Compound, Symmetry, Case, Method, H adsorption energy (HSE06) [eV]
La14Cu7Se39, I4/m, (231) surface, an ML model of the study of adsorption in HSE06 (starting from r2SCAN's structures), -0.4